Surrogate-model predictions

Bi_{C}-C_{i} in 4H-silicon carbide was studied in estimated HSE06, where its binding energy (positive if they attract) (Bi_C(-1) + C_i(0) → Bi_C–C_i(-1)) equals 1.89 eV.